Machine-learning estimates, not calculations

Calculations on the Sc2C(01-11)/In(101) interface with surrogate r²SCAN+rVV10 yield a work of separation of 1.74 J m-2.